Values estimated by a neural network for known or invented materials:

Crystal, Space group, Method, Remark, Estimated band gap [eV]
Ti2Bi2PtO5, "F222, No. 22", ML-DFT (r2SCAN), -, 0.00
CuLuSeS, R3m, ML-DFT (r2SCAN), -, 1.53
Tb3V10ReB15, "Fmmm, No. 69", ML-DFT (r2SCAN), 4f levels left out, 0.00
ordered NiSe0.2S0.8, "C2/m, No. 12", ML-r2SCAN+rVV10, -, 0.00